Surrogate-model predictions

[ML-estimated r2SCAN+rVV10] cubic MgAl2O4(100) on a tetragonal AgGaS2(101) substrate: work of separation (WoS) = 1.7 J/m^2
[ML-estimated r2SCAN+rVV10] P63/mmc Hf(0001) on P63mc InN(11-20) (remark: this method failed a lab check: work of separation): work of separation (WoS) = 4.8 J/m^2
[ML-estimated r2SCAN+rVV10] InSe(0001) [P6_3/mmc] on an orthorhombic PtF4(100) substrate: work of separation (WoS) = 0.6 J/m^2
[ML-estimated r2SCAN+rVV10] cubic LaRh2(110) on a cubic GaP(110) substrate (remark: this method failed a lab check: work of separation): work of separation (WoS) = 2.5 J/m^2